Estimates, from a fitted model

Columns: ML-estimated volume per atom [Å³/atom]; ML-estimated formation enthalpy [eV/atom]
Ba2As2H10CS2O11 (P2_1/c, No. 14) is 12.2 -1.4
Ba3PrW2O9 (barium praseodymium tungsten oxide) is 15.1 -2.9
YbVGa intermetallic (C2/m, No. 12) is 19.6 -0.35
SrAl2Ni4 intermetallic (I4/mcm, No. 140) is 15.3 -0.42
Rb6SI4 is 45 -1.5
Ba3Sc2As6H6O18 is 14.0 -2.0
Li2SiW2O8F2 is 11.6 -2.6
Ag0.85Cs0.15GaO2 is 14.0 -1.5
Rb7BaGd2B15O30 is 14.7 -2.8
CuI2 is 32 -0.23
MnFeP0.96Si0.04 is 11.7 -0.56
Se3O10 (P2_1/c, No. 14) is 15.3 -0.50
RbC7 is 12.9 -0.02
F5In2Sn is 17.4 -2.2
EuH7C3NO7 is 10.4 -1.2
Rb2AsO3F is 19.0 -2.1